| Compound | Symmetry | Functional | r2SCAN electronic dielectric constant |
|---|---|---|---|
| HoSbO₄ | P2₁/c | ML-r2SCAN | 3.97 |